formula & space group & method & remark & predicted VBM–CBM gap [eV] \\
\hline
BaSrSiO4 & P3 & ML-hybrid DFT (HSE06) & - & 6.13 \\
Ra4CaHf5O15 & P3m1 & ML-hybrid DFT (HSE06) & - & 5.34 \\
orthorhombic Ge2Se & No. 64 & ML-hybrid DFT (HSE06) & - & 0.07 \\
tetragonal Al4Se3 & No. 84 & ML-hybrid DFT (HSE06) & - & 0.82 \\
monoclinic AgBr2Cl6 & No. 15 & ML-hybrid DFT (HSE06) & - & 0.90 \\
triclinic Te12Ti7 & No. 2 & ML-hybrid DFT (HSE06) & - & 0.00 \\
HfCoPdIn & F-43m & ML-hybrid DFT (HSE06) & - & 0.00 \\
orthorhombic CoHo5Sb2 & No. 62 & ML-hybrid DFT (HSE06) & 4f levels left out & 0.00 \\
monoclinic BaO10Sc2Si3 & No. 11 & ML-hybrid DFT (HSE06) & - & 6.91 \\
triclinic C13H10N2O6S & No. 2 & ML-hybrid DFT (HSE06) & - & 3.03 \\
Li7TaO6 & P1 & ML-DD-r²SCANH with spin-orbit coupling & - & 7.83 \\
cubic Ga4S4Sn & No. 205 & ML-HSEsol & - & 2.75 \\